Q: What does ML-r2SCAN with spin–orbit coupling give for rhombohedral MnScGaO4 (space group R3m)?
A: The conduction-electron spin splitting is 0.0 meV.